Values estimated by a neural network for materials that may not exist

AgBO3 (C2/m, #12), at 300 K by ML-r2SCAN+rVV10 → heat-capacity-weighted anharmonic linewidth-to-frequency ratio in percent 2.1